According to ML-r2SCAN+rVV10 on a learned potential's paths, migration of the S vacancy in Y₆Se₅S (C2/m, monoclinic) (ion charge: -2, path: the easiest) has a barrier height for migration of 2.50 eV. According to ML-HSE06 on a learned potential's paths, migration of the O vacancy in LaNbO₄ (P2₁/c, monoclinic) (ion charge: -2, path: the easiest) has a barrier height for migration of 0.45 eV. At the ML-r2SCAN on a learned potential's paths level, O migration by the vacancy mechanism in YAl3O6 (Ia-3) (charge: -2, path: the easiest) shows a barrier height for migration of 0.75 eV. According to ML-r2SCAN on a learned potential's paths, migration of the Tb vacancy in cubic Tb₂O₃ (ion charge: 3, path: the easiest) has a barrier height for migration of 2.55 eV.